Machine-learning estimates, not calculations

Q: What does ML-predicted hybrid DFT (HSE06) give for a substitutional vanadium dopant neighboring the Be interstitial in diamond-cubic germanium?
A: The complex binding energy (positive = bound) for neutral pair from neutral constituents is 1.27 eV.

Q: What does ML-predicted hybrid DFT (HSE06) give for S on O's site next to S on O's site in alpha-quartz GeO2 in P3121 (remark: shallow levels aren't counted)?
A: The (0/1+) charge transition level above the VBM is 2.26 eV.

Q: What does ML-hybrid DFT (HSE06) give for the P–H complex (P_O–H_i) in α-quartz silicon dioxide in P3_221, #154 (remark: shallow levels aren't counted)?
A: The (2+/3+) charge transition level above the VBM is 0.18 eV.

Q: What does ML-hybrid DFT (HSE06) give for the In–Te complex (In_Y–Te_O) in cubic yttria?
A: The complex binding energy (positive = bound) for In_Y^2- + Te_O^0 ⇌ (In_Y-Te_O)^2- is 1.1 eV.